Estimates from a network trained on simulations for possibly hypothetical materials (not simulated directly):

[ML-r2SCAN meta-GGA] austinite (CaZnAsO5H): E_f = -1.94 eV atom⁻¹
[ML-r2SCAN meta-GGA] GaSc2N3 (Pmn2_1, #31): E_f = -1.55 eV atom⁻¹
[ML-HSE06 hybrid DFT] PdCu2GeS4 (Pc, #7): E_f = -0.41 eV atom⁻¹
[ML-r2SCAN meta-GGA] In4Co2Ta3 (I4/mmm, #139): E_f = -0.01 eV atom⁻¹